Task: estimate the ML-DFT-r2SCAN result for a crystalline Pt3Ru gate electrode on amorphous HfO2, with 4.5 O/nm² at the interface (remark: a learned potential made the glass).
Answer: unrelaxed work of separation 1.95 J/m²

Q: What does ML-DFT-r2SCAN give for TiVRh4 (space group Cm)?
A: The shear modulus is 100 GPa.

Task: estimate the ML-DFT-r2SCAN result for the CaBe8N6(12-31) surface (space group P-6).
Answer: ionization potential 3.85 eV

Q: What does ML-DFT-r2SCAN give for amorphous Y-Si-Al-O-N (cation ratio Y:Si:Al = 39:36:25, N/(N+O) = 0.31) (remark: a learned potential made the glass)?
A: The formation energy is -2.70 eV/atom.